Approximate values from a learned model for materials that may not exist (not simulated directly).

1. β-Al1.25Ga0.75O3/β-Al0.25In0.25Ga1.5O3 on β-AlGaO3(010): an ML model of a dielectric-dependent hybrid with spin–orbit coupling (remark: this method failed a lab check) hole barrier from the first layer into the second -0.13 eV